| Formula | Space group | Case | Method | Result |
|---|---|---|---|---|
| PdBi₂/Cd₂SeTe(001) | - | - | ML-r²SCAN | interface energy per unit area 0.5 J/m² |
| intermetallic BaAgSn₃ | P4/nmm, tetragonal | - | ML-r²SCAN | ω_p 4.5 eV |
| Pt3In3Ga4 | Im-3m | (321) surface | ML-r²SCAN | work function Φ 4.2 eV |
| Nb5W3 | R3m | - | ML-r²SCAN | K_0 222 GPa |